Surrogate-model predictions

Pnma YScO3(110) on a Fm-3m ThO2(110) substrate / ML-estimated r2SCAN+rVV10 / work per unit area to separate the interface into two free surfaces: 1.36 J m-2
AgMg(110) coating on tungsten carbide-type TaN(10−10) / ML-estimated r2SCAN+rVV10 (remark: this method has passed no lab check, and failed one on pairs that react) / reversible work per unit area to separate the interface into two free surfaces: 1.68 J m-2
Fm-3m KCl(110) on an I41/a ZrGeO4(112) substrate / ML-estimated r2SCAN+rVV10 / work per unit area to separate the interface into two free surfaces: 0.59 J m-2
Cmcm Pd3Te2(110) on a P63/mmc TlInS2(0001) substrate / ML-estimated r2SCAN+rVV10 (remark: this method failed a lab check: work of separation) / work per unit area to separate the interface into two free surfaces: 0.83 J m-2
Im-3m Ir3Ge7(110) on R-3m KNdS2(0001) / ML-estimated r2SCAN+rVV10 (remark: this method failed a lab check: work of separation) / work per unit area to separate the interface into two free surfaces: 0.44 J m-2
P-3m1 BaMg2As2(0001) on a R-3m KHoS2(0001) substrate / ML-estimated r2SCAN+rVV10 / work per unit area to separate the interface into two free surfaces: 0.26 J m-2
Pnma BaCu2Se2(101) on a P63mc CdS(0001)A substrate / ML-estimated r2SCAN+rVV10 / work per unit area to separate the interface into two free surfaces: 1.3 J m-2
Fd-3m Ge(111) on Fm-3m LiCl(100) / ML-estimated r2SCAN+rVV10 / work per unit area to separate the interface into two free surfaces: 0.32 J m-2
P213 CoSi(110) on a Pnma SnS(100) substrate / ML-estimated r2SCAN+rVV10 (remark: this method failed a lab check: work of separation) / work per unit area to separate the interface into two free surfaces: 0.77 J m-2
Pnma Pd3B(010) on a R-3m B13C2(0001) substrate / ML-estimated r2SCAN+rVV10 / work per unit area to separate the interface into two free surfaces: 3.64 J m-2
Pn-3m Ag2O(110) on a F-43m ZnSe(110) substrate / ML-estimated r2SCAN+rVV10 / work per unit area to separate the interface into two free surfaces: 1.13 J m-2
Pm-3m CuAu3(111) on P63mc ZnO(0001)A / ML-estimated r2SCAN+rVV10 (remark: this method failed a lab check: work of separation) / work per unit area to separate the interface into two free surfaces: 1.49 J m-2